Neural-network predictions for materials that may not exist.

We ran ML-r2SCAN+rVV10 with HSE06 band edges on P63mc Ru7B3(0001) on R-3m B(01-12) (remark: this method failed a lab check) and found that its n-type Schottky barrier is 1.45 eV.
When P63/mmc Co(0001) on a Cmc21 Si2N2O(100) substrate is calculated with ML-r2SCAN+rVV10 with HSE06 band edges (remark: this method failed a lab check), the n-type Schottky barrier is 4.00 eV.